Neural-network predictions for real and hypothetical materials (not calculations)

Within ML-r2SCAN, CaTeF6 in Fdd2 is found to have a static dielectric constant of 6.8. Pt₇Nd₃Sb₄ in C2/m, monoclinic was studied in ML-r2SCAN (remark: 4f levels left out), where its estimated band gap equals 0.00 eV. The (001) facet of Ga₂Sr₃O₆ in I4/mmm, tetragonal (from the bulk band edges) was studied in ML-HSE06, where its IP equals 5.03 eV. Al₂Au₄CoSr in R3̄m, rhombohedral was studied in ML-r2SCAN, where its ΔEf equals -0.43 eV atom⁻¹. Within ML-r2SCAN+U, Be₂Cu₃O₅ in C2, monoclinic is found to have a conduction-band effective mass of 5.1 m_0. The (104) facet of ZnPd₂Nb in P4/mmm, tetragonal was studied in ML-r2SCAN, where its surface energy equals 1.85 J m⁻². A dilute Zn solute in face-centered cubic palladium was studied in ML-r2SCAN, where its enthalpy of solution from the pure element equals -1.49 eV. Within ML-r2SCAN and r2SCAN+rVV10, ZrP₂Se₆ in R3, rhombohedral is found to have a static dielectric constant of 10.3.